Estimated by a model fitted to DFT

crystal, symmetry, case, theory, remark, result
zinc-blende gallium arsenide, -, silicon dopant on a gallium site complexed with a barium dopant on a gallium site, surrogate DFT-HSE06, shallow levels aren't counted, (+/0) charge transition level above the VBM 0.16 eV
β-silicon nitride, "P6_3/m, #176", silicon vacancy complexed with a lithium dopant on a silicon site, surrogate DFT-HSE06, shallow levels aren't counted, (2−/3−) charge transition level above the VBM 2.42 eV
polar orthorhombic hafnium oxide, "Pca2_1, #29", tungsten dopant on a hafnium site complexed with a phosphorus dopant on an oxygen site, ML-estimated DFT-HSE06, shallow levels aren't counted, (3+/+) charge transition level above the VBM 2.02 eV
2H-aluminum nitride, -, titanium dopant on an aluminum site complexed with a strontium dopant on an aluminum site, ML-estimated DFT-HSE06, shallow levels aren't counted, (0/−) charge transition level above the VBM 4.2 eV
anatase titanium dioxide, -, "interstitial tantalum diffusion, doubly positive", surrogate DFT-HSE06, -, migration barrier 1.53 eV
alpha-alumina, "R-3c, #167", silicon dopant on an aluminum site complexed with a lithium dopant on an aluminum site, estimated DFT-HSE06, shallow levels aren't counted, (−/3−) charge transition level above the VBM 7.77 eV
rock-salt magnesium oxide, -, iron interstitial complexed with a tellurium dopant on an oxygen site, estimated DFT-HSE06, -, "pairing energy (neutral defects, energy cost of separating the pair) 0.42 eV"
wurtzite ZnO, P63mc, N on O's site next to Ti on Zn's site, surrogate DFT-HSE06, -, "pairing energy (Fermi level at the valence band maximum, energy cost of separating the pair) -1.15 eV"
diamond cubic silicon, "Fd-3m, #227", manganese interstitial complexed with substitutional phosphorus, ML-predicted DFT-HSE06, -, "pairing energy (neutral defects, energy cost of separating the pair) 0.38 eV"
InP, F-43m, "N migration by the interstitial mechanism, zinc-blende, charge -1", ML-estimated DFT-r2SCAN, -, migration barrier 1.54 eV
zinc-blende SiGe, F-43m, "Sb on Si's site next to interstitial N, an ordered alloy", ML-DFT-HSE06, -, "pairing energy ((Sb_Si–N_i) (q = 0) from Sb_Si (q = +1) + N_i (q = -1), energy cost of separating the pair) 0.5 eV"
wurtzite GaN, P63mc, Ge on Ga's site next to interstitial Ga, surrogate DFT-HSE06, -, "pairing energy (neutral defects, energy cost of separating the pair) 0.37 eV"